Learned estimates of DFT results (not calculations).

ML-r²SCAN predicts that La2BePtO6 (space group C2/m) has a hole mass of 2.34 m_e. ML-r2SCAN+U gives Mg2ZnGa4Fe4NiO16 (space group No. 2) a hole mass of 4.8 m_e. ML-r2SCAN+rVV10 gives Rb2CsNaBr4 (space group P21/c) a hole mass of 6.0 m_e. ML-r²SCAN predicts that Y4Al4Ag2S13 (space group Imma) has a hole mass of 1.27 m_e. ML-r²SCAN gives Ba3Sr2Ac6Ni3S14 (space group No. 63) a hole mass of 2.88 m_e. ML-r2SCAN+rVV10 predicts that BaPdF4 (space group No. 2) has a hole mass of 10.2 m_e. ML-r2SCAN+rVV10 gives YSc4Cd2PSe11 (space group No. 8) a hole mass of 1.10 m_e. ML-r²SCAN gives Bi2FeTa3O12 (space group Pc) a hole mass of 4.7 m_e. ML-r2SCAN+rVV10 gives K2PtI6 (space group No. 225) a hole mass of 1.08 m_e. ML-r²SCAN predicts that LiHfTeO6 (space group No. 1) has a hole mass of 5.5 m_e. ML-r2SCAN+rVV10 predicts that K2MgTe2 (space group Cmc21) has a hole mass of 1.47 m_e. ML-r2SCAN+U predicts that BiCuO2 (space group No. 11) has a hole mass of 1.82 m_e.